Surrogate-model predictions

[ML-estimated HSE06] hafnon, HfSiO4, one Hf atom in an interstitial position immediately neighbouring Al substituting for Hf (remark: shallow levels aren't counted): ε(+2/+1) referenced to the valence band edge = 4.49 eV
[surrogate HSE06] wurtzite GaN, substitutional P on the Ga sublattice beside an O_N substitution (remark: shallow levels aren't counted): +3/+1 transition level relative to the CBM (downward) = 1.39 eV
[surrogate HSE06] zinc-blende GaSb (F-43m), Ag at a Ga site next to W at a Ga site: neutral-state association energy = 0.79 eV
[ML-estimated r2SCAN] hexagonal La2O3, Ta in interstitial configuration in charge state +2: energy barrier for diffusion (excluding formation) = 1.67 eV
[estimated HSE06] monoclinic Ga2O3, first-neighbour pair formed by the Li_i defect and a single As atom replacing O (remark: shallow levels aren't counted): distance of the +2/+1 level below the conduction band = 2.03 eV
[ML-HSE06] InGaZnO4 (P2/m), complex of nitrogen replacing an oxygen atom and silicon substituting for indium, an ordered alloy (remark: shallow levels aren't counted): position of the +3/+1 level above the VBM = 0.98 eV
[ML-predicted HSE06] α-Al2O3, complex of one Si atom in place of a host Al atom and the Si-on-Al substitution at nearest-neighbour separation: binding energy (positive if they attract) (between neutral defects) = 2.34 eV
[surrogate HSE06] 4H-SiC, O_Si + V_Si complex in the +2 charge state: migration enthalpy = 6.25 eV
[surrogate HSE06] monoclinic ZrO2, missing O atom beside a Sn_Zr substitution (remark: shallow levels aren't counted): position of the 0/-2 level above the VBM = 4.61 eV
[ML-estimated HSE06] c-BN, O in place of one N atom paired with a Co interstitial (remark: shallow levels aren't counted): +1/0 charge-state transition energy above the VBM = 3.66 eV
[ML-predicted r2SCAN] Si2N2O (Cmc21), interstitial Y atoms, q = +3, orthorhombic: migration barrier = 1.3 eV
[ML-estimated HSE06] C-type Y2O3, Cl at an interstitial site as a nearest neighbour of substitutional Sn on the Y site (remark: shallow levels aren't counted): CBM-referenced depth of ε(0/-2) = 1.49 eV